Surrogate-model predictions

Compound; Symmetry; Case; Method; Remark; Result
monoclinic HfO2; P21/c; Li on Hf's site next to S on O's site; surrogate HSE06; -; binding energy Eb ((Li(Hf)–S(O))^{1-} from Li(Hf)^{3-} + S(O)^{2+}, isolated defects minus complex) 3.16 eV
GeO2; P42/mnm; Ga migration by the interstitial mechanism, rutile, charge +1; surrogate HSE06; -; migration barrier 0.5 eV
3C-SiC; F-43m; P on Si's site next to interstitial N; ML-predicted HSE06; -; binding energy Eb ((P(Si)–N(i))^{2+} from P(Si)^{1+} + N(i)^{1+}, isolated defects minus complex) -0.31 eV
wurtzite GaN; P63mc; Cl(i) migration, q = +3; ML-predicted HSE06; -; migration barrier 1.7 eV
diamond cubic Si; -; Fe interstitial defect adjacent to a vanadium interstitial defect; estimated HSE06; shallow levels aren't counted; (1+/0) level relative to the valence band maximum 0.89 eV
cuprite Cu2O; -; Be–O complex (Be(Cu)–O(i)); ML-estimated HSE06; -; binding energy Eb (neutral pair from neutral constituents, isolated defects minus complex) 1.6 eV
ordered Hf0.5Zr0.5O2; Pc; Cu–W complex (Cu(Hf)–W(Hf)), ordered arrangement of the alloy atoms; ML-predicted HSE06; shallow levels aren't counted; (1+/0) level relative to the valence band maximum 1.37 eV
wurtzite AlN; P63mc; vacancy-assisted diffusion of substitutional Se on N sites, q = 0; ML-r2SCAN; -; migration barrier 5.15 eV
SiGe; F-43m; Mn migration by the interstitial mechanism, ordered zinc-blende, charge +3; ML-HSE06; -; migration barrier 1.02 eV
beta-Ga2O3; C2/m; As–Sn complex (As(Ga)–Sn(Ga)); ML-predicted HSE06; shallow levels aren't counted; (3+/1+) level's depth below the conduction band minimum 1.65 eV
alpha-OSn; P4/nmm; La–vacancy complex (La(Sn)–V(O)); ML-HSE06; -; binding energy Eb ((La(Sn)–V(O))^{1+} from La(Sn)^{1+} + V(O)^{0}, isolated defects minus complex) 0.48 eV
zinc-blende GaAs; F-43m; C on Ga's site next to interstitial Li; estimated HSE06; -; binding energy Eb ((C(Ga)–Li(i))^{2+} from C(Ga)^{1+} + Li(i)^{1+}, isolated defects minus complex) -0.2 eV